These calculated values have been blurred a little, so none is exact

Calculations on a Si atom occupying a Zr site in monoclinic ZrO2 (space group P21/c) with approximate HSE06 yield a ε(0/-1) above the valence band maximum of 5.12 eV.
Calculations on Te on Sb's site next to a vacancy of Ga in zinc-blende GaSb (space group F-43m) with approximate HSE06 yield a thermodynamic -1/-2 level above the valence band of 0.17 eV.
Calculations on Be on Si's site next to interstitial O in 4H-SiC with approximate HSE06 (remark: Be_Si–O_i can rearrange into a lower defect) yield a thermodynamic charge transition level (-1/-2) from the valence band of 1.6 eV.
Calculations on the Cl_O-Li_Ga complex in β-Ga2O3 (space group C2/m) with approximate HSE06 yield a thermodynamic 0/-1 level above the valence band of 1.46 eV.
With approximate HSE06, we obtain for Si occupying one Al site next to Zn occupying one Al site in wurtzite AlN (remark: at or just beyond a band edge in HSE06) a thermodynamic charge transition level (0/-2) from the valence band of 5.83 eV.
Calculations on the first-neighbour pair formed by a single La atom replacing Zr and the Al-on-Si substitution in ZrSiO4 (space group I41/amd) with approximate HSE06 yield a position of the -1/-2 level above the VBM of 1.21 eV.
With approximate HSE06, we obtain for a complex of a F_O substitution and substitutional Si on the Hf sublattice in ferroelectric orthorhombic HfO2 (remark: some electrons of F_O–Si_Hf(-3) may be the host's own; some electrons of F_O–Si_Hf(-5) may be the host's own; F_O–Si_Hf(-5) may not be converged; the host may rearrange around F_O–Si_Hf(-5)) a -3/-5 thermodynamic level (from VBM) of 5.47 eV.
Calculations on an O atom at an interstitial site beside P replacing a Si atom in beta-Si3N4 (space group P63/m) with approximate HSE06 (remark: the host may rearrange around P_Si–O_i(-3)) yield a E(-1/-3) − E_VBM of 4.78 eV.
With approximate HSE06, we obtain for the nearest-neighbour pair of one Ti atom in place of a host Hf atom and a single Ga atom replacing Hf in Hf0.5Zr0.5O2 in hafnia's polar orthorhombic form, with Hf and Zr in alternate (001) planes (remark: the host may rearrange around Ga_Hf–Ti_Hf(+1)) a transition level for +1/0 relative to the VBM of 1.08 eV.
Calculations on In on Ga's site next to Li on Ga's site in wurtzite GaN with approximate HSE06 yield a position of the +1/0 level above the VBM of -0.01 eV.
With approximate HSE06, we obtain for a nearest-neighbor pair of a Si_Al substitution and a N atom occupying an O site in rhombohedral LaAlO3 (space group R-3c) a ε(+4/+1) referenced to the valence band edge of 1.24 eV.
With approximate HSE06, we obtain for Li on Zn's site next to a vacancy of Zn in wurtzite ZnO (remark: Li_Zn–v_Zn(+1) can rearrange into a lower defect) a +1/0 level relative to the VBM of 0 eV.
Calculations on a Si atom occupying an Al site paired with an Al vacancy in θ-Al2O3 with approximate HSE06 (remark: the host may rearrange around Si_Al–v_Al(+2); the host may rearrange around Si_Al–v_Al(+1)) yield a thermodynamic charge transition level (+2/+1) from the valence band of 0.13 eV.
Calculations on a Zn_Y substitution in bixbyite Y2O3 with approximate HSE06 (remark: the host may rearrange around Zn_Y(+1); the host may rearrange around Zn_Y(+2)) yield an energy of the +2/+1 transition above the valence band top of 0.3 eV.
Calculations on a single Ga atom replacing Mg immediately neighbouring Li occupying one Mg site in rock-salt MgO with approximate HSE06 yield a position of the +1/0 level above the VBM of -0.38 eV.
With approximate HSE06, we obtain for the Si-on-In substitution in the first coordination shell of the O_i defect in bixbyite In2O3 a transition level above valence band (+3/+2) of -0.14 eV.
Calculations on the P_C-Si_C pair in cubic diamond (C) with approximate HSE06 yield a ε(+1/-1) − E_V of 4.7 eV.
With approximate HSE06, we obtain for the first-neighbour pair formed by the In-on-Ge substitution and a single Ge vacancy in diamond-cubic Ge (space group Fd-3m) a transition level for -2/-3 relative to the VBM of 0.24 eV.
Calculations on a complex of substitutional Nb on the Ti sublattice and a vacancy on the O site in rutile TiO2 (space group P42/mnm) with approximate HSE06 (remark: sensitive to the host's soft mode; Nb_Ti–v_O(+3) may not be converged) yield a E(+3/0) − E_VBM of 2.53 eV.
With approximate HSE06, we obtain for F on O's site next to Li on Be's site in wurtzite BeO a location of ε(+1/0) above the valence band edge of 0.41 eV.
With approximate HSE06, we obtain for a single In atom replacing Si adjacent to a single Ni interstitial in diamond cubic Si a (+1/0) level measured from the valence band maximum of -0.35 eV.
Calculations on an extra, interstitial H atom in HfSiO4 (space group I41/amd) with approximate HSE06 yield a +1/-1 level, VBM-referenced of 5.23 eV.
With approximate HSE06, we obtain for a complex of Li on the Zn sublattice and an interstitial F atom at nearest-neighbour separation in crystalline InGaZnO4, with Ga and Zn ordered in rows (remark: Li_Zn–F_i(0) can rearrange into a lower defect; Li_Zn–F_i can rearrange into a lower defect) a 0/-1 level relative to the VBM of 1.55 eV.
Calculations on an empty Mo lattice site adjacent to a vacancy on the S sublattice in bulk 2H-MoS2 with approximate HSE06 (remark: a lower state of v_Mo–v_S(-1) may be missing) yield a 0/-1 level relative to the VBM of -0.25 eV.